| crystal | space group | system | theory | ionization potential [eV] |
|---|---|---|---|---|
| PdPO5H (100) | P-1, #2 | from the bulk band edges | ML-r²SCAN+rVV10 | 8.03 |